Machine-learning estimates, not calculations

Q: What does ML-predicted r2SCAN+rVV10 give for CuSe2(101)/ZrTe(10-10)?
A: The separation work is 0.3 J m-2.

Q: What does ML-predicted r2SCAN+rVV10 give for Nb3Sn(111)/trigonal La2O3(0001) (remark: this method failed a lab check: work of separation)?
A: The separation work is 1.8 J m-2.

Q: What does ML-predicted r2SCAN+rVV10 give for Ta5Ge3(110)/VB(001)?
A: The separation work is 4.8 J m-2.

Q: What does ML-predicted r2SCAN+rVV10 give for Ti(0001)/HfO2(011) (Pbca) (remark: this method failed a lab check: work of separation)?
A: The separation work is 2.7 J m-2.

Q: What does ML-predicted r2SCAN+rVV10 give for NbIr(110)/RuB2(110)?
A: The separation work is 4.9 J m-2.

Task: estimate the ML-predicted r2SCAN+rVV10 result for Nb3Ge(110)/NiAs(10-10).
Answer: separation work 4.4 J m-2

Q: What does ML-predicted r2SCAN+rVV10 give for Cr(110)/LaMg2(111)?
A: The separation work is 2.5 J m-2.

Task: estimate the ML-predicted r2SCAN+rVV10 result for hexagonal C(0001)/TaGe2(0001).
Answer: separation work 0.7 J m-2

Task: estimate the ML-predicted r2SCAN+rVV10 result for Al(111)/HfO2(−111) (baddeleyite structure) (remark: this method failed a lab check: a work of adhesion's change between two substrates).
Answer: ideal work of separation (W_sep) 1 J m-2

Q: What does ML-predicted r2SCAN+rVV10 give for WP2(010)/Ti(0001)?
A: The separation work is 4.5 J m-2.

Q: What does ML-predicted r2SCAN+rVV10 give for ZrRu(110)/FeRh(110)?
A: The separation work is 3.9 J m-2.

Q: What does ML-predicted r2SCAN+rVV10 give for BP(111)B/cubic ZrO2(111)?
A: The separation work is 1.3 J m-2.

Q: What does ML-predicted r2SCAN+rVV10 give for Pd3Sn(111)/CuAu3(111)?
A: The separation work is 2.8 J m-2.

Task: estimate the ML-predicted r2SCAN+rVV10 result for LuNiSb(110)/TiO2(110) (P42/mnm).
Answer: separation work 1.7 J m-2

Q: What does ML-predicted r2SCAN+rVV10 give for Pm-3m TiRu(100) on Imm2 Cu2GeTe3(010)?
A: The separation work is 2.6 J m-2.

Task: estimate the ML-predicted r2SCAN+rVV10 result for CoAl(110) on Ta-ended Ta2B(001) (CuAl2 structure) (remark: this method has passed no lab check, and failed one on pairs that react).
Answer: ideal work of separation (W_sep) 4.5 J m-2